# Learned estimates of DFT results (not simulated directly)

Task: estimate the ML-r2SCAN+rVV10 result for Sb₄Se₆O₇(12-31) surface in P3₂, No. 145 (from the bulk band edges).
Answer: E_vac − E_VBM 5.46 eV

Q: What does ML-HSE06 give for Mg₃CoO₄(0001) surface in R-3m, No. 166 (from the bulk band edges)?
A: The E_vac − E_VBM is 5.21 eV.

Q: What does ML-HSE06 give for the (110) surface of RbMgAsO4·6H2O in Pmn21 (from the bulk band edges)?
A: The E_vac − E_VBM is 7.37 eV.

Q: What does ML-r2SCAN+U give for the (0001) surface of ZnCuPdF6 in P-31c (from the bulk band edges)?
A: The E_vac − E_VBM is 7.41 eV.

Task: estimate the ML-HSE06 result for K₄PbO₃(100) surface in P2₁, No. 4 (from the bulk band edges).
Answer: E_vac − E_VBM 3.04 eV

Task: estimate the ML-HSE06 result for RbHP₂O₆(111) surface in C2/c, No. 15 (from the bulk band edges).
Answer: E_vac − E_VBM 8.47 eV

Q: What does ML-HSE06 give for the (101) surface of Ca2Ge in Pnma (from the bulk band edges)?
A: The E_vac − E_VBM is 3.13 eV.

Q: What does ML-r2SCAN give for Ta₂WO₆(110) surface in C2/m, No. 12 (from the bulk band edges)?
A: The E_vac − E_VBM is 4.28 eV.

Q: What does ML-r2SCAN give for CdMgSe₂(112) surface in P-4m2, No. 115 (from the bulk band edges)?
A: The E_vac − E_VBM is 6.29 eV.

Task: estimate the ML-r2SCAN result for the (10-1) face of LaH(CN₂) in P2₁/m, No. 11 (from the bulk band edges).
Answer: E_vac − E_VBM 5.54 eV

Q: What does ML-r2SCAN give for ZrTiO₄(10-1) surface in P2/c, No. 13 (from the bulk band edges)?
A: The E_vac − E_VBM is 7.21 eV.

Task: estimate the ML-r2SCAN result for the (210) surface of Sr2AuBi in Fm-3m (from the bulk band edges).
Answer: E_vac − E_VBM 3.13 eV

Task: estimate the ML-HSE06 result for Sc₁₀Sn₂Te₆Se₃S₈(100) surface in Pm, No. 6 (from the bulk band edges).
Answer: E_vac − E_VBM 4.91 eV

Q: What does ML-HSE06 give for KLaW₂O₈(010) surface in P2/c, No. 13 (from the bulk band edges)?
A: The E_vac − E_VBM is 6.94 eV.

Q: What does ML-r2SCAN+U give for NiWO₄(001) surface in C2/m, No. 12 (from the bulk band edges)?
A: The E_vac − E_VBM is 7.68 eV.

Q: What does ML-HSE06 give for the (210) surface of BaPtO3 in Pnma (from the bulk band edges)?
A: The E_vac − E_VBM is 6.15 eV.

Q: What does ML-r2SCAN give for Y₂TeO₆(021) surface in P2/c, No. 13 (from the bulk band edges)?
A: The E_vac − E_VBM is 7.16 eV.

Task: estimate the ML-r2SCAN+U+rVV10 result for ZnNiMnF₆(11-22) surface in P-31c, No. 163 (from the bulk band edges).
Answer: E_vac − E_VBM 7.02 eV

Task: estimate the ML-r2SCAN+rVV10 result for the (010) surface of BaGa2GeTe5 in Ima2 (from the bulk band edges).
Answer: E_vac − E_VBM 5.08 eV

Q: What does ML-HSE06 give for MgCd₂O₃(101) surface in Cc, No. 9 (from the bulk band edges)?
A: The E_vac − E_VBM is 6.54 eV.

Q: What does ML-r2SCAN+rVV10 give for BaSrRa₂Se₄(31-1) surface in P2/m, No. 10 (from the bulk band edges)?
A: The E_vac − E_VBM is 4.51 eV.

Task: estimate the ML-HSE06 result for ZnMgTe₂(100) surface in Pmn2₁, No. 31 (from the bulk band edges).
Answer: E_vac − E_VBM 5.98 eV

Q: What does ML-r2SCAN give for the (010) surface of NaPtF5 in C2/c (from the bulk band edges)?
A: The E_vac − E_VBM is 7.84 eV.

Task: estimate the ML-HSE06 result for the (10-2) surface of SnFe2(SeO3)4 in P2/c (from the bulk band edges).
Answer: E_vac − E_VBM 7.35 eV

Task: estimate the ML-HSE06 result for SrPbCo₂F₈(011) surface in P2/m, No. 10 (from the bulk band edges).
Answer: E_vac − E_VBM 6.89 eV

Task: estimate the ML-r2SCAN result for Sr₂AgTcO₆(110) surface in P2₁/c, No. 14 (from the bulk band edges).
Answer: E_vac − E_VBM 5.13 eV

Task: estimate the ML-r2SCAN+rVV10 result for the (10-2) surface of FePSe in P21/c (from the bulk band edges).
Answer: E_vac − E_VBM 5.26 eV

Task: estimate the ML-HSE06 result for the (001) surface of Mg2P2O6 in C2/m (from the bulk band edges).
Answer: E_vac − E_VBM 8.19 eV

Q: What does ML-r2SCAN+rVV10 give for ZnBe₄S₅(100) surface in I-4m2, No. 119 (from the bulk band edges)?
A: The E_vac − E_VBM is 6.33 eV.

Task: estimate the ML-HSE06 result for Cd₂TeSe(110) surface in I-42d, No. 122 (from the bulk band edges).
Answer: E_vac − E_VBM 5.96 eV

Q: What does ML-HSE06 give for Sm₂AlSbO₆(211) surface in Fm-3m, No. 225 (from the bulk band edges) (remark: 4f levels left out)?
A: The E_vac − E_VBM is 5.16 eV.

Q: What does ML-HSE06 give for KTi₂BiSe₃O₃(101) surface in Pma2, No. 28 (from the bulk band edges)?
A: The E_vac − E_VBM is 5.47 eV.